Machine-learning estimates, not calculations

Pnma PdGe(011) on P63/m Ti3Se4(11-20)
functional: estimated r2SCAN+rVV10
ideal work of separation: 0.76 J/m^2

nickel (111)–hafnium disilicide (111) (C49 structure) interface
functional: estimated r2SCAN+rVV10
remark: this method has passed no lab check, and failed one on pairs that react
ideal work of separation: 4.06 J/m^2

cubic calcium (100)/hexagonal Sc<sub>5</sub>Ge<sub>3</sub> (10-10) stack
functional: estimated r2SCAN+rVV10
ideal work of separation: 1.6 J/m^2

tetragonal tungsten disilicide (110)/trigonal BaMg<sub>2</sub>P<sub>2</sub> (0001) stack
functional: estimated r2SCAN+rVV10
remark: this method failed a lab check: work of separation
ideal work of separation: 1.8 J/m^2

aluminum (001)–ceria (111) (fluorite structure) interface
functional: estimated r2SCAN+rVV10
remark: this method failed a lab check: a work of adhesion's change between two substrates
ideal work of separation: 1.82 J/m^2

cubic vanadium (110)/tetragonal Zr<sub>2</sub>Ni (211) stack
functional: estimated r2SCAN+rVV10
ideal work of separation: 4.11 J/m^2

R-3 ZnPtF6(01-12) on R-3c RhF3(01-12)
functional: estimated r2SCAN+rVV10
ideal work of separation: 1.76 J/m^2

cubic niobium nitride (100)/cubic palladium (111) stack
functional: estimated r2SCAN+rVV10
ideal work of separation: 3.26 J/m^2

hexagonal NdGa<sub>2</sub> (10-11)/tetragonal iridium oxide (110) stack
functional: estimated r2SCAN+rVV10
ideal work of separation: 3.61 J/m^2

silver (001)–boron oxide (01−11) (trigonal boria structure) interface
functional: estimated r2SCAN+rVV10
remark: this method failed a lab check: a work of adhesion's change between two substrates
ideal work of separation: 0.36 J/m^2

hexagonal zirconium (0001)/tungsten (111) (Im-3m) stack
functional: estimated r2SCAN+rVV10
ideal work of separation: 4.7 J/m^2

copper (111)–yttrium oxyfluoride (0001) (rhombohedral oxyfluoride structure) interface
functional: estimated r2SCAN+rVV10
remark: this method failed a lab check: a work of adhesion's change between two substrates
ideal work of separation: 0.45 J/m^2

hexagonal indium nitride (11-20)/tetragonal BaZrN<sub>2</sub> (001) stack
functional: estimated r2SCAN+rVV10
ideal work of separation: 1.91 J/m^2

cubic zirconium dodecaboride (100)/cubic yttrium nitride (100) stack
functional: estimated r2SCAN+rVV10
remark: this method failed a lab check: work of separation
ideal work of separation: 1.99 J/m^2

tetragonal indium (001)/cubic NdHg (111) stack
functional: estimated r2SCAN+rVV10
ideal work of separation: 1.72 J/m^2

thallium (0001)–Sc-terminated scandium diboride (0001) (aluminium diboride structure) interface
functional: estimated r2SCAN+rVV10
remark: this method has passed no lab check, and failed one on pairs that react
ideal work of separation: 1.85 J/m^2

hexagonal cadmium (10-11)/cubic lithium fluoride (100) stack
functional: estimated r2SCAN+rVV10
remark: this method failed a lab check: work of separation
ideal work of separation: 0.31 J/m^2

tetragonal zinc indium selenide (100)/tetragonal AlGaAs<sub>2</sub> (100) [zincblende (110)] stack
functional: estimated r2SCAN+rVV10
ideal work of separation: 0.64 J/m^2

cubic yttrium hexaboride (110)/tetragonal Sr<sub>3</sub>Ti<sub>2</sub>O<sub>7</sub> (001) stack
functional: estimated r2SCAN+rVV10
remark: this method failed a lab check: work of separation
ideal work of separation: 2.01 J/m^2

cubic diiridium phosphide (111)/cubic Ni<sub>3</sub>Ge (111) stack
functional: estimated r2SCAN+rVV10
ideal work of separation: 3.52 J/m^2

silicon carbide (110) (F-43m)/trigonal platinum disulfide (0001) stack
functional: estimated r2SCAN+rVV10
ideal work of separation: 0.65 J/m^2

Fm-3m LaSe(100) on F-43m ZnSe(110)
functional: estimated r2SCAN+rVV10
remark: this method failed a lab check: work of separation
ideal work of separation: 0.69 J/m^2

cubic argon (100)/orthorhombic antimony trisulfide (100) stack
functional: estimated r2SCAN+rVV10
ideal work of separation: 0.13 J/m^2

cubic PtSn<sub>2</sub> (111)/hexagonal yttrium fluorosulfide (0001) stack
functional: estimated r2SCAN+rVV10
remark: this method failed a lab check: work of separation
ideal work of separation: 0.43 J/m^2